## Y5Zn6Ag3Pd (space group P4/mmm)
ML-r2SCAN results
Debye temperature: 242 K

## Y₃Mn₂Zn₁₄Pt₂Au₆ (space group P4/mbm, #127)
ML-r2SCAN results
Debye temperature: 236 K

## Cu₂GaTeS₂ (space group P2₁, #4)
ML-r2SCAN results
Debye temperature: 266 K

## CaSrAl (space group I4mm, #107)
ML-r2SCAN results
Debye temperature: 270 K

## La₃Au₄Zn₇ (space group C2/m, #12)
ML-r2SCAN results
Debye temperature: 195 K

## Sr₂SePd₃As₄ (space group P-4m2, #115)
ML-r2SCAN results
Debye temperature: 229 K

## Sc₄TiMn₃Ge₇C₄ (space group C2/m, #12)
ML-r2SCAN results
Debye temperature: 504 K

## Sc6As2O (space group Fm-3m)
ML-r2SCAN results
Debye temperature: 426 K

## Ba₈LaScSb₃ (space group P4/nmm, #129)
ML-r2SCAN+rVV10 results
Debye temperature: 145 K

## Cu₃Ni (space group I4/mmm, #139)
ML-r2SCAN results
Debye temperature: 393 K

## Mn₉Ga₂C₂ (space group Pm-3m, #221)
ML-r2SCAN results
Debye temperature: 487 K

## ScVO₃ (space group P-1, #2)
ML-r2SCAN+U results
Debye temperature: 659 K

## Ti6BSb2 (space group P-62m)
ML-r2SCAN results
Debye temperature: 472 K

## Ca₂Ru₂Si₂Ge (space group C2/m, #12)
ML-r2SCAN results
Debye temperature: 404 K

## BaNiPtCu (space group R3m, #160)
ML-r2SCAN results
Debye temperature: 214 K

## Si(SO₄)₂ (space group R3, #146)
ML-r2SCAN results
Debye temperature: 540 K

## Y₈Sb₃AsTe₄ (space group R-3m, #166)
ML-r2SCAN+rVV10 results
Debye temperature: 280 K

## In3Ag2Ge10Pt10 (space group I222)
ML-r2SCAN results
Debye temperature: 253 K

## K4AcLaC12S4 (space group P-3m1)
ML-r2SCAN results
Debye temperature: 412 K

## AgCuF4 (space group P21/c)
ML-r2SCAN results
Debye temperature: 284 K

## Sr2TePd (space group P4/mmm)
ML-r2SCAN results
Debye temperature: 209 K

## SrC₂O₄·H₂O (space group P-1, #2)
ML-r2SCAN results
Debye temperature: 370 K

## Sr₂MnSi (space group Amm2, #38)
ML-r2SCAN results
Debye temperature: 253 K

## Ra₂LaTe₃ (space group P-3m1, #164)
ML-r2SCAN+rVV10 results
Debye temperature: 170 K